ML-r2SCAN with HSE06 band edges gives Ga vacancy in MnGaAlTe3Se in P-1 (remark: further charges may be stable) a transition level above valence band (0/-1) of 0.53 eV.

ML-HSE predicts that the selenium vacancy (V_Se) in Ba4As2Se in Cc (remark: further charges may be stable) has a transition level above valence band (0/-1) of 1.82 eV.

ML-HSE gives a native selenium interstitial (Se_i) in P4Se3 in R3m (remark: further charges may be stable) a transition level above valence band (0/-1) of 1.91 eV.

ML-HSE predicts that Mg on In's site in AgMg2InTe4 in Cm (remark: further charges may be stable) has a transition level above valence band (0/-1) of 0.11 eV.

ML-DD-RSH-CAM gives a cobalt substitutional on molybdenum (Co_Mo) in MoSe2 in R3m (remark: further charges may be stable) a transition level above valence band (0/-1) of 0.53 eV.

ML-r2SCAN+rVV10 with HSE06 band edges predicts that an antimony substitutional on tin (Sb_Sn) in SnF4 in I4/mmm (remark: further charges may be stable) has a transition level above valence band (0/-1) of 4.87 eV.

ML-r2SCAN+rVV10 with HSE06 band edges gives a lithium substitutional on mercury (Li_Hg) in Ga4HgAs4Se in R3m (remark: further charges may be stable) a transition level above valence band (0/-1) of 0.01 eV.

ML-r2SCAN with HSE06 band edges predicts that C on N's site in Ba3CuAs2N30 in Pc (remark: further charges may be stable) has a transition level above valence band (0/-1) of 1.69 eV.

ML-r2SCAN with HSE06 band edges gives an indium substitutional on yttrium (In_Y) in Zn3YN3 in P63/mmc (remark: further charges may be stable) a transition level above valence band (0/-1) of 1.84 eV.

ML-HSE gives a magnesium substitutional on tellurium (Mg_Te) in Rb2TeO4 in Ama2 (remark: further charges may be stable) a transition level above valence band (0/-1) of 2.45 eV.

ML-r2SCAN with HSE06 band edges gives C on As's site in NaHf2(AsO4)3 in R-3c (remark: further charges may be stable) a transition level above valence band (0/-1) of 1.98 eV.

ML-r2SCAN+rVV10 with HSE06 band edges gives a carbon substitutional on oxygen (C_O) in In2Sb2O5Cl2 in P-1 (remark: further charges may be stable) a transition level above valence band (0/-1) of 1.96 eV.

ML-r2SCAN+rVV10 with HSE06 band edges gives an arsenic substitutional on sulfur (As_S) in BaS3 in P-421m (remark: further charges may be stable) a transition level above valence band (0/-1) of 1.23 eV.

ML-HSE gives a carbon substitutional on antimony (C_Sb) in Sb2Te3 in R-3m (remark: further charges may be stable) a transition level above valence band (0/-1) of 0.01 eV.

ML-r2SCAN with HSE06 band edges gives Mg on Sn's site in MgSnN2 in P3m1 (remark: further charges may be stable) a transition level above valence band (0/-1) of 0.51 eV.

ML-HSE predicts that a native selenium interstitial (Se_i) in AgYSe2 in P-421m (remark: further charges may be stable) has a transition level above valence band (0/-1) of 1.41 eV.